Please note that all values here are machine-learned estimates of the indicated method's results, not actual calculations or measurements. Some random noise has been added.

ML-estimated HSE06 predicts the pair binding strength (energy by which the neutral pair lies below its separate neutral constituents) for the nearest-neighbour pair of an interstitial Li atom and one N atom in an interstitial position in diamond to be about 4.5 eV.
This section concerns C substituting for Se and the B adatom in adjacent positions in the monolayer MoSe2 lattice (remark: all defects neutral), whose defect-defect binding energy in ML-estimated HSE06 is 2.3 eV.
Density functional theory with ML-estimated HSE06 puts the pair dissociation energy (energy needed to split the neutral pair into isolated neutral defects) for P substituting for Hf with Bi on the O sublattice as its nearest neighbour in polar orthorhombic HfO2 at 6.23 eV.
Q: What is the ML-estimated HSE06 binding energy (energy released when two neutral defects form a neutral pair) for the V_C defect paired with the Sb-on-Si substitution at nearest-neighbour distance in SiC (P63mc)? A: 2.95 eV.
The ML-estimated r2SCAN data give the segregation energy (dopant energy at the best interface site minus that inside the semiconductor) for an extra Zn atom between lattice sites at the interface between ZrAg and Si(001) (remark: an idealized interface) as -3.0 eV.
The ML-estimated r2SCAN result for the segregation energy (energy change on moving the dopant from inside the semiconductor to its most stable interface site) of one vanadium atom in an interstitial position at the interface between Mo3Si and SiGe(110) (remark: an idealized interface) is -2.48 eV.
The predicted relaxed separation energy per unit area for Cu(111)/ilmenite-type ZnTiO3(0001) with 0.38 ML of H between film and substrate (remark: not checked against measurements), using ML-estimated r2SCAN, is about 0.5 J/m2.
